A fitted model's guesses for known or invented materials

According to ML-r²SCAN, the (1 0 -1) surface plane of YP3N6 (space group P21/m) has a surface energy per unit area of 1.3 J/m².

At the ML-r²SCAN level, the (0 0 1) surface plane of TiNiPb2 (space group Pmma) shows a surface energy per unit area of 0.2 J/m².

At the ML-r²SCAN level, the (0 1 0) surface plane of RbCeVO5 (space group C2/c) shows a surface energy per unit area of 0.5 J/m².

According to ML-r²SCAN, the (111) surface of Sm5Ga3 (space group P4/ncc) has a surface energy per unit area of 1.1 J/m².

At the ML-r2SCAN+rVV10 level, the (0001) surface of Ti5Fe2Ir8Sn2Si3 (space group R-3m) shows a surface energy per unit area of 2.0 J/m².

At the ML-r2SCAN+rVV10 level, the (101) surface of CsRb3Au2P2 (space group Pm) shows a surface energy per unit area of 0.4 J/m².

According to ML-r2SCAN+rVV10, the (0 0 1) surface plane of CsSbAs2 (space group C2/c) has a surface energy per unit area of 0.2 J/m².

At the ML-r2SCAN+rVV10 level, the (10-17) surface plane of KNa2YI3Br3 (space group R3) shows a surface energy per unit area of 0.2 J/m².